Approximate values from a learned model for known or invented materials

Rb4(SO4)Te (P213) by ML-r²SCAN → effective d_33 along the optimum direction 2 pC/N
MgAu2(SeO4)4 (Fdd2) by ML-r²SCAN → effective d_33 along the optimum direction 3 pC/N
LiGaSeO (Cc) by ML-r²SCAN → effective d_33 along the optimum direction 5 pC/N
Ba4Al6O12Se (I-43m) by ML-r²SCAN → effective d_33 along the optimum direction 4 pC/N
YFeWO6 (P-4m2) by ML-r2SCAN+U and HSE06 → effective d_33 along the optimum direction 3 pC/N
Na2MnGeS4 (I-4) by ML-r2SCAN+rVV10 and r2SCAN → effective d_33 along the optimum direction 21 pC/N
CaAl2SiO6 (Cc) by ML-r²SCAN → effective d_33 along the optimum direction 2 pC/N
BiLuTe3 (R3m) by ML-r2SCAN+rVV10 and r2SCAN → effective d_33 along the optimum direction 25 pC/N
NaSr4In6Ag3O17 (Iba2) by ML-r²SCAN → effective d_33 along the optimum direction 4 pC/N
ordered BaSe1.5S0.5 (P1) by ML-r2SCAN+rVV10 and r2SCAN → effective d_33 along the optimum direction 2 pC/N
InSiP (P3m1) by ML-r²SCAN → effective d_33 along the optimum direction 1 pC/N
Mg3Sb2S8 (P-4n2) by ML-r²SCAN → effective d_33 along the optimum direction 5 pC/N
CsSi3BP4 (P1) by ML-r2SCAN+rVV10 and r2SCAN → effective d_33 along the optimum direction 3 pC/N
S2O5 (P21) by ML-r²SCAN → effective d_33 along the optimum direction 16 pC/N
Li3TaS4 (P-43m) by ML-r2SCAN+rVV10 and r2SCAN → effective d_33 along the optimum direction 6 pC/N
GaZr2O5 (Cc) by ML-r2SCAN+U and HSE06 → effective d_33 along the optimum direction 5 pC/N
RbAu2TaSe4 (Ama2) by ML-r2SCAN+rVV10 and r2SCAN → effective d_33 along the optimum direction 10 pC/N
ZnIn4P4S (R3m) by ML-r2SCAN+rVV10 and r2SCAN → effective d_33 along the optimum direction 1 pC/N
K3Fe3B2Sb3O17 (Pm) by ML-r²SCAN → effective d_33 along the optimum direction 3 pC/N
ZnI2 (zinc diiodide) (P3m1) by ML-r2SCAN+rVV10 and r2SCAN → effective d_33 along the optimum direction 3 pC/N
MgZn24Ni7O32 (P212121) by ML-r²SCAN → effective d_33 along the optimum direction 3 pC/N
AcScGe2O7 (C2) by ML-r²SCAN → effective d_33 along the optimum direction 8 pC/N
PbZnO2 (Pna21) by ML-r²SCAN → effective d_33 along the optimum direction 33 pC/N
BaCaZnSb2 (Cmc21) by ML-r2SCAN+rVV10 and r2SCAN → effective d_33 along the optimum direction 18 pC/N